# Output of a DFT surrogate for known or invented materials

- thorium digermanide [Cmcm]: ML-DFT (r2SCAN) bulk modulus B 93 GPa
- Ti11Co2Si2Rh [Pnma]: ML-DFT (r2SCAN) predicted electronic band gap 0.0 eV
- ZnRh2Na(210) surface [Fm-3m]: ML-DFT (r2SCAN) surface energy σ 1.1 J/m^2
- 1L-phosphorene on a Re(10-10) electrode: ML-r2SCAN+rVV10 unrelaxed separation energy per unit area 4.8 J/m^2